Throughout this document, values are a machine-learned model's estimates of what the named functional would produce, not calculations or measurements. Some random noise has been added.

Question: For ZrSiO4 (I41/amd) containing the Zr vacancy and the Co_Si substitutional defect as nearest neighbours, what is the binding energy (separated minus paired, all defects neutral) in ML-predicted HSE06? Answer: 1.91 eV.
Applied to a single Pd interstitial directly beside As occupying one Si site in SiGe, ordered as zinc blende (the real alloy is random) (remark: all defects neutral), ML-predicted HSE06 gives the pairwise binding energy as 0.15 eV.
Density functional theory with ML-predicted HSE06 puts the binding energy (neutral pair relative to its separate neutral parts, positive if bound) for N on the Sb sublattice paired with H substituting for Sb at nearest-neighbour distance in zinc-blende GaSb at 0.7 eV.
ML-predicted HSE06 | Nb substituting for N immediately neighbouring In on the N sublattice in orthorhombic Si2N2O | binding energy (separated minus paired, all defects neutral) | 0.3 eV
The ML-predicted r2SCAN number for the interfacial work of separation (both surfaces relaxed, impurity retained by the one that binds it more strongly) of Ni(001)/polar orthorhombic hafnia-type ZrO2(100) with H at a dose of 1.4e15 cm^-2 between film and substrate (remark: not checked against measurements) is 0.56 J/m2.
Checked the ML-predicted HSE06 pair binding energy (energy of the isolated neutral defects minus that of the neutral pair) for an extra Ag atom between lattice sites and one Ag atom in an interstitial position on neighbouring sites in SiGe, ordered as zinc blende (the real alloy is random) and got 0.8 eV.
The relaxed work of separation (impurity left on the energetically preferred surface) that ML-predicted r2SCAN+rVV10 assigns to Na(110) on Si-ended CoSi(111) (FeSi structure) with 1.40 ML of H trapped beneath the film (remark: this method has passed no lab check, and failed one on pairs that react) is about 1.3 J/m².
For the trap binding energy (last interstitial only, all species neutral, positive if trapped) for the defect in germanium made by adding an interstitial Pd atom to a monovacancy with two Se substituted in its first shell, the ML-predicted HSE06 value is 2.29 eV.
In this work, the work of separation (relaxed, with the impurity staying on whichever surface gives the lower energy) for the Be(0001)/Ti-ended aluminium diboride-type TiB2(0001) stack with 4.7 S atoms per square nanometre between the layers (remark: not checked against measurements) at the ML-predicted r2SCAN level is 0.5 J/m2.
If you need the segregation energy (minimum dopant energy over interface sites minus its energy within the semiconductor) for Mn at an interstitial site placed at the Er5Si3-on-SiGe(001) interface (remark: an idealized interface), ML-predicted r2SCAN gives about -2.04 eV.
Applied to N occupying one Mo site adjacent to the Cl adatom in monolayer MoTe2, ML-predicted HSE06 gives the association energy (energy released on pairing, with all species neutral) as about 1.4 eV.
The ML-predicted r2SCAN result for the segregation energy per atom (most stable interface position minus a position inside the semiconductor) of the Sn-on-Si substitution at the interface of ScCo (relaxed from COD 1523971) on Si(110) (remark: an idealized interface) is about -0.7 eV.
The ML-predicted HSE06 data give the defect binding energy (pair and separate parts all uncharged, positive means bound) for an interstitial N atom taken up by the B monovacancy in cubic BN as 6.54 eV.
